Learned estimates of DFT results for materials that may not exist.

compound	symmetry	system	functional	remark	result
Y21Zn7GeRh16	P4/mmm	-	ML-r²SCAN	-	bulk modulus 98 GPa
Zr3ReRuSi2	I41md	-	ML-r²SCAN	-	predicted band gap 0.00 eV
amorphous SiO2/HfO2 with a mixed-oxide dipole layer (75% Tc, 25% Zr)	-	-	ML-r²SCAN	a learned potential made the glass; this method failed a lab check; the HfO2 is largely crystalline	threshold shift -0.179 V
TcFe5Ga4	Pmmm	-	ML-r²SCAN	-	predicted band gap 0.00 eV
LiLa3Cd32	R-3m	-	ML-r²SCAN	-	formation energy -0.19 eV/atom
1L-WSe2 on a Ni(111) electrode	-	-	ML-r2SCAN+rVV10 with HSE06 band edges	this method failed a lab check	electron barrier 0.83 eV
1L-α-In2Se3 (tetrahedral In down) on a Ni(111) electrode	-	-	ML-r2SCAN+rVV10	-	unrelaxed work of separation 1.28 J/m²
TlCrGeSeS3	P-1	S vacancy diffusion, ion charge: -2, path: the easiest	ML-r2SCAN+rVV10 on a learned potential's paths	-	migration barrier 0.87 eV